Surrogate-model predictions for possibly hypothetical materials

1. CaAlTiO₄I (space group C2/c, #15), vacant I site (Va_I): ML-r2SCAN with HSE06 band edges (remark: further charges may be stable) charge-state transition level (0/-) referenced to the VBM 2.73 eV
2. CuZn₂GaTe₄ (space group I4̄2m, #121): ML-r2SCANh (remark: without LO-TO splitting) highest phonon wavenumber at q = 0 (without LO–TO splitting) 209 cm^-1
3. Ba₃SrIr₂O₉ (space group C2/c, #15), neutral vacant Ba site (Va_Ba), Ba-rich regime: ML-DFT (r2SCAN) ΔE_f 6.83 eV
4. amorphous Zn₃₁.₅Ga₁₄.₈O₅₃.₇: ML-DFT (r2SCAN) (remark: a learned potential made the glass) static relative permittivity ε_r 12.0
5. Pb₂ZrTiO₆(110) [I4mm] [perovskite (100)]/Ca₃SiO(110) [Pnma] heterojunction, lattice match 3: ML-r2SCAN+rVV10 with HSE06 band edges VBM of the film relative to the substrate -3.50 eV
6. interface between crystalline Mo₃Sc and a-ZrO₂: ML-DFT (r2SCAN) (remark: a learned potential made the glass) ideal work of separation with unrelaxed surfaces 3.90 J/m^2
7. SrCa₇Cd₂₄O₃₂ (space group Cmmm, #65), (111)-oriented surface: ML-r2SCAN+U+rVV10 E_surf 1.18 J/m^2
8. SbTe2S6 (space group C2/m), Te and Sb on each other's sites, charge: 0: ML-DFT (r2SCAN) formation energy of a pair of neighbouring anti-site defects -0.02 eV
9. Pb₂MoO₅ (space group C2/c, #15): ML-DFT (r2SCAN) effective hole mass 2.31 mₑ
10. HfZr₇Cu₆Ni₂₄Mo₂ (space group Im3̄m, #229): ML-DFT (r2SCAN) compression modulus 191 GPa
11. Zn(0001) bonded to ZnAl₂O₄(001): ML-r2SCAN+rVV10 with HSE06 band edges φ_Bn 2.36 eV
12. Sc₂Mo₃O₁₂ (space group Pbcn, #60): ML-DFT (r2SCAN) total (electronic + ionic) dielectric constant 8.8
13. MnAs (space group P6₃/mmc, #194), (112̄2)-oriented surface: ML-DFT (r2SCAN) E_surf 0.89 J/m^2
14. Ti₂Te₃ (space group I4/m, #87), (310)-oriented surface: ML-DFT (r2SCAN) E_surf 0.35 J/m^2
15. Nd₃Cr₂GaO₉ (space group Pma2, #28): ML-hybrid DFT (HSE06) (remark: 4f levels left out) predicted E_gap 4.32 eV
16. amorphous Hf49Al31Si20 oxynitride with 19% N: ML-DFT (r2SCAN) (remark: a learned potential made the glass) static relative permittivity ε_r 13.7